A fitted model's guesses for known or invented materials:

Crystal; Symmetry; Functional; Remark; Result
zinc oxide (000-1) with a ZrIr2 overlayer; -; ML-r2SCAN with HSE06 band edges; this method failed a lab check; Schottky barrier height for holes 2.5 eV
Ag1 Ni1 O4 Zn1; Imma, No. 74; ML-r2SCAN+U; -; DOS at the Fermi level 0.22 per eV per atom